Surrogate-model predictions

We ran ML-HSE06 hybrid DFT on the complex formed by a Na interstitial defect and Mg incorporated on the Hf sublattice in monoclinic HfO2 [P2_1/c] and found that its binding energy (positive if they attract) (between neutral defects) is 4.78 eV.
When the complex formed by Pd incorporated on the Si sublattice and Cl incorporated on the Si sublattice in 4H-SiC is calculated with ML-estimated HSE06 hybrid DFT, the binding energy (positive if they attract) (between neutral defects) is 2.27 eV.